Surrogate-model predictions

With ML-estimated r2SCAN+rVV10, we obtain for Nb2B3 (010) deposited on Co2AlSi2 (11-20) a W_sep of 4 J m⁻².
Calculations on tetragonal yttrium disilicide (101) deposited on α-W (110) with ML-estimated r2SCAN+rVV10 yield a W_sep of 3.8 J m⁻².
Calculations on YMg (100) deposited on Cu2CdSiTe4 (001) with ML-estimated r2SCAN+rVV10 (remark: this method failed a lab check: work of separation) yield a W_sep of 2.4 J m⁻².
With ML-estimated r2SCAN+rVV10, we obtain for rhenium (0001) deposited on sodium bismuthate (0001) (remark: this method failed a lab check: work of separation) a W_sep of 4.6 J m⁻².
With ML-estimated r2SCAN+rVV10, we obtain for platinum diselenide (0001) deposited on YNiSb (110) (remark: this method failed a lab check: work of separation) a W_sep of 1.2 J m⁻².
With ML-estimated r2SCAN+rVV10, we obtain for Cmcm ScGe2(010) on Im-3m Ir3Ge7(100) a W_sep of 2.5 J m⁻².
Calculations on Fm-3m LaMg3(110) on P6/mmm TaB2(10-12) with ML-estimated r2SCAN+rVV10 yield a W_sep of 2.9 J m⁻².
Calculations on Pnma Sr3GeO(010) on R-3m B(01-12) with ML-estimated r2SCAN+rVV10 yield a W_sep of 2.4 J m⁻².
With ML-estimated r2SCAN+rVV10, we obtain for Pm-3m TiIr3(110) on Imma Ca3GeO(121) (remark: this method failed a lab check: work of separation) a W_sep of 2.6 J m⁻².
With ML-estimated r2SCAN+rVV10, we obtain for Cmcm InPO4(011) on I-4 Cu2ZnSnS4(100) a W_sep of 1.2 J m⁻².
Calculations on Ru2Si (001) deposited on rhombohedral lanthanum aluminate (01-12) with ML-estimated r2SCAN+rVV10 (remark: this method failed a lab check: work of separation) yield a W_sep of 1.4 J m⁻².
With ML-estimated r2SCAN+rVV10, we obtain for PtIn2 (111) deposited on barium metasilicate (001) (remark: this method failed a lab check: work of separation) a W_sep of 0.6 J m⁻².
Calculations on copper germanium telluride (101) deposited on potassium bismuthide (10-10) with ML-estimated r2SCAN+rVV10 (remark: this method failed a lab check: work of separation) yield a W_sep of 0.6 J m⁻².
Calculations on Ni2In3 (01-11) deposited on LaMg (100) with ML-estimated r2SCAN+rVV10 yield a W_sep of 2.1 J m⁻².
With ML-estimated r2SCAN+rVV10, we obtain for a film of copper (001) on B-terminated molybdenum diboride (0001) (remark: this method has passed no lab check, and failed one on pairs that react) a W_sep of 3.4 J m⁻².
With ML-estimated r2SCAN+rVV10, we obtain for Ce(001) on CoSi2(110) (fluorite structure) (remark: this method has passed no lab check, and failed one on pairs that react) a W_sep of 3.8 J m⁻².
With ML-estimated r2SCAN+rVV10, we obtain for gold (110) deposited on lanthanum oxychloride (001) (remark: this method failed a lab check: work of separation) a W_sep of 0.5 J m⁻².
With ML-estimated r2SCAN+rVV10, we obtain for a film of lanthanum (111) on scandium phosphate (100) (remark: this method failed a lab check: a work of adhesion's change between two substrates) a W_sep of 1.2 J m⁻².
With ML-estimated r2SCAN+rVV10, we obtain for holmium monotelluride (100) deposited on zirconium dihydride (101) a W_sep of 1.2 J m⁻².
Calculations on chromium dioxide (110) deposited on α-W (110) with ML-estimated r2SCAN+rVV10 yield a W_sep of 3 J m⁻².
With ML-estimated r2SCAN+rVV10, we obtain for zirconium (10-10) deposited on nickel disilicide (111) a W_sep of 3.7 J m⁻².
With ML-estimated r2SCAN+rVV10, we obtain for SrSn (001) deposited on Ti2InN (0001) a W_sep of 2.1 J m⁻².
Calculations on P21/c Pd7Se2(001) on Pna21 ZnGeN2(010) with ML-estimated r2SCAN+rVV10 (remark: this method failed a lab check: work of separation) yield a W_sep of 1.7 J m⁻².
With ML-estimated r2SCAN+rVV10, we obtain for zirconium monogermanide (110) deposited on lanthanum chromite (100) (remark: this method failed a lab check: work of separation) a W_sep of 2.4 J m⁻².